Approximate values from a learned model for materials that may not exist:

RaSc2F8 (C2/m); ML-r2SCAN meta-GGA; Pugh ratio (K/G): 2.37